Surrogate-model predictions for known or invented materials (not calculations):

Al5O10As (P-1)
functional: ML-r²SCAN
predicted band gap: 4.19 eV

ordered ZnTe0.125S0.875 (F-43m)
functional: ML-r²SCAN
ε_s: 9.0

Ir (Fm-3m), dilute Mg solute
functional: ML-r²SCAN
solution energy relative to the elemental solute: -0.77 eV

amorphous Sb22Ga3S58Te17
functional: ML-r²SCAN+rVV10
remark: a learned potential made the glass
modulus of elasticity: 20.2 GPa

C9H8N2O7Se (P-1)
functional: ML-r²SCAN+rVV10
electron effective mass: 5.8 m₀

Zn4Ge3Se10 (I-42d)
functional: ML-HSE06
predicted band gap: 2.20 eV

TiCu2F8(101) slab (I222), from the bulk band edges
functional: ML-HSE06
ionization potential: 10.30 eV

KRbNaRh3F12 (P-3m1)
functional: ML-r²SCAN
electron effective mass: 6.8 m₀

amorphous B92Lu8 oxynitride with 35% N
functional: ML-r²SCAN+rVV10
remark: a learned potential made the glass
ρ: 2.72 g/cm³

AgTl8Na7K16Br48 (P-6)
functional: ML-r²SCAN+rVV10
enthalpy of formation: -1.40 eV per atom

Ru2Ni6Ta3Y (Cmmm)
functional: ML-r²SCAN
predicted band gap: 0.00 eV

ZnPd3Ta2 (P4/mmm), neutral V_Pd, Pd-rich growth conditions
functional: ML-r²SCAN
formation enthalpy: 2.28 eV

CaBi2HfS6 (R3), S vacancy, in the growth that favours it most
functional: ML-r²SCAN with HSE06 band edges
remark: further charges may be stable
defect formation energy at mid-gap: 1.29 eV

V7Si2SnC2 (Cmcm)
functional: ML-r²SCAN
enthalpy of formation: -0.51 eV per atom

EuCo3O6 (C2/m)
functional: ML-r²SCAN+U
K_0: 156 GPa

K in Ag at 600 K
functional: ML-r²SCAN
intergranular segregation free energy: -0.82 eV